Surrogate-model predictions

We ran ML-r2SCAN+rVV10 on Fm-3m Rh(110) on Cmcm BaPd(010) and found that its work of separation W_sep is 2.2 J m⁻².
When CuCl(111)A (F-43m) covered by Cu(100) (Fm-3m) is calculated with ML-r2SCAN+rVV10 (remark: this method failed a lab check: work of separation), the work of separation W_sep is 0.57 J m⁻².
We ran ML-r2SCAN+rVV10 on Im-3m Na(110) on Fm-3m LaMg3(110) and found that its work of separation W_sep is 0.8 J m⁻².
We ran ML-r2SCAN+rVV10 on Ti2InN(0001) (P63/mmc) covered by Zn(0001) (P63/mmc) and found that its work of separation W_sep is 3.37 J m⁻².